melt-quenched amorphous hafnium zirconium aluminum oxide (Hf₀.₆₃Zr₀.₂₃Al₀.₁₄O₁.₉₃); ML-DFT-r2SCAN (remark: a learned potential made the glass); εs 19.0
NiSi on GaN(10-10); ML-r²SCAN with HSE06 band edges (remark: this method failed a lab check); electron barrier height 0.79 eV
C10H6AgNO2 (C2/c); ML-r²SCAN+rVV10; electron effective mass m* 3.9 m₀
UTeAl₆ (P4/mmm); ML-DFT-r2SCAN; formation energy per atom -0.19 eV/atom